Estimates for ideal, clean interfaces

film of GaN(111)B [F4̄3m] on BaSb₂O₆(112̄0) [P3̄1m] by ML-predicted r2SCAN+rVV10 -> work of separation (WoS) 2.24 J m⁻²
film of YSi₂(001) [I4₁/amd] on HfTe₃(001) [P2₁/m] by ML-predicted r2SCAN+rVV10 -> work of separation (WoS) 0.57 J m⁻²